Approximate values: calculated results with some random noise added.

Method: approximate DFT-r2SCAN; property: lowest energy found at a separation of 4.37 Å relative to the nearest-neighbor pair (charge state -2); structure: the Mg_{Al}–Ca_{Al} center in AlN; value: -0.17 eV.
For Sb on Si's site next to a vacancy of Si in diamond cubic Si (Fd-3m), we find the approximate DFT-r2SCAN (−1/−2) thermodynamic transition level above the valence band edge to be 0.96 eV.
As for Si on Hf's site next to Zr on Hf's site in monoclinic HfO2 (P21/c), the pair binding energy (Si_{Hf} (q = +1) + Zr_{Hf} (q = 0) → (Si_{Hf}-Zr_{Hf}) (q = +1), positive = bound) with approximate DFT-HSE06 comes out at about -0.50 eV.
The table lists the approximate DFT-r2SCAN pair binding energy (H_{i} (q = -1) + H_{i} (q = -1) → (H_{i}-H_{i}) (q = -2), positive = bound) for the H_{i}–H_{i} center in 4H-SiC as about -0.4 eV.
Property: work of separation; system: SiTe2 (0001)/rhombohedral Ga2O3 (0001) (remark: this method failed a lab check: work of separation); approximate r2SCAN+rVV10 value: 0.80 J/m².
Using approximate DFT-HSE06, we find that the metastable (+2/+1) thermodynamic transition level below the conduction band edge for As on Ge's site next to Bi on Ge's site in diamond-cubic Ge (Fd-3m) is about -0.06 eV.
We consider the ZnO (000-1)/TiC interface (remark: this method failed its lab check), for which the approximate r2SCAN with HSE06 band edges electron barrier height is about -0.8 eV.
The approximate r2SCAN (VASP, relaxed) prediction for the segregation energy ΔE_seg vs. bulk of substitutional Al on Si site 3 of plane 2, with 4 Si nearest neighbors, in sample 1 of an amorphous Ti0.33Si0.67 contact to Si is -1.13 eV.
For the La_{Al}–F_{O} center in α-Al2O3, the approximate DFT-r2SCAN lowest energy found at a separation of 3.56 Å relative to the nearest-neighbor pair (charge state +1) is about 0.45 eV.
The approximate DFT-r2SCAN functional places the segregation energy from bulk Si0.5Ge0.5 for substitutional Al on Ge or Si sites at the Si0.5Ge0.5/Ge(001) interface (1.55×10¹⁴ atoms/cm²) (remark: the alloy is an ordered stand-in) at -0.2 eV.
The approximate DFT-r2SCAN data give the E(Si site, 6th atomic layer of Si) − E(main interface site) for a substitutional Pb impurity (Ge or Si site) at the Si0.75Ge0.25-on-Si(001) interface (1.69×10¹⁴ atoms/cm²) (remark: the alloy is an ordered stand-in) as 0.06 eV.
For a system consisting of P3221 SiO2(10-10) on R-3m Sr2NBr(10-14), the approximate r2SCAN+rVV10 with HSE06 band edges valence band offset ΔEv (positive if lower in the substrate) is about -5.98 eV.
Approximate r2SCAN+rVV10 with HSE06 band edges predicts the conduction band offset ΔEc (positive if lower in the bottom layer) for 1L-Bi2Se3/1L-HfNBr to be about -1.19 eV.
The approximate DFT-HSE06 value of the migration barrier for 3D diffusion for diffusion of interstitial B in zinc-blende ZnS (F-43m, no. 216, triply positive) is 1.22 eV.
